Estimated by a model fitted to DFT

Task: estimate the estimated r²SCAN+rVV10 result for a cubic ScPt(110)/trigonal TiS2(0001) stack (remark: this method failed a lab check: work of separation).
Answer: work of interfacial separation 1.8 J/m^2

Task: estimate the estimated r²SCAN+rVV10 result for P-3m1 PtSe2(0001) on R-3m BaTiF6(11-20) (remark: this method failed a lab check: work of separation).
Answer: work of interfacial separation 0.22 J/m^2